All results below come from a machine-learned surrogate that estimates what the named method would give; none is a calculation or measurement. Some random noise has been added.

[ML-estimated r2SCAN meta-GGA] The bulk-to-interface transfer energy (dopant energy at the best interface site minus that in the semiconductor) for one antimony atom in place of a host Ge atom at the interface of Ge(110) with an overlayer of Na (remark: an idealized interface) is -1.6 eV.
For BaO-terminated cubic perovskite-structured BaZrO3(001) coated with Ti(0001), with chlorine at 1 monolayer coverage at the boundary (remark: this method failed a lab check: a work of adhesion's change between two substrates), we find the ML-estimated r²SCAN+rVV10 impurity-modified work of separation to be 0.35 J/m^2.
Entry for the (Co_Be + Y_Be) complex in bromellite (BeO): ML-estimated HSE06 hybrid DFT pair binding energy for neutral pair from neutral constituents (positive means attraction) = 1.6 eV.
Property: bulk-to-interface segregation energy; system: the platinum interstitial at the Mg/Si(100) interface (remark: an idealized interface); ML-estimated r2SCAN meta-GGA value: -2.43 eV.
We consider the Cl-Au pair (Cl_{i}–Au_{i}) in Hf1 O4 Si1 (I41/amd, No. 141), for which the ML-estimated HSE06 hybrid DFT binding energy Eb (neutral pair from neutral constituents, energy released on pairing) is 2.2 eV.
For a system consisting of Al3Sc(111) deposited over carbon impurities at 1.3e15 cm⁻² on rutile-structured MgF2(110) (remark: not checked against measurements), the ML-estimated r2SCAN meta-GGA film-substrate work of separation (including relaxation, with the impurity remaining on the surface where it is more stable) is about 0.83 J/m^2.
When a complex of cobalt on the silicon site and copper on the silicon site in zinc-blende Si0.5Ge0.5 (ordered arrangement of the alloy atoms) is treated with ML-estimated HSE06 hybrid DFT, the E_bind (neutral pair from neutral constituents, energy cost of separating the pair) is 0.4 eV.
In the case of a bromine substitutional on silicon adjacent to interstitial manganese (Br_Si–Mn_i) in zinc-blende Si0.5Ge0.5 (long-range-ordered alloy), the binding energy of the complex (> 0 is attractive) for neutral pair from neutral constituents from ML-estimated HSE06 hybrid DFT is about 1.3 eV.
The ML-estimated HSE06 hybrid DFT prediction for the binding energy Eb for neutral pair from neutral constituents (isolated defects minus complex) of a complex of interstitial Cu and Se incorporated on the O sublattice in wurtzite beryllium oxide (P6₃mc, hexagonal) is 0.5 eV.
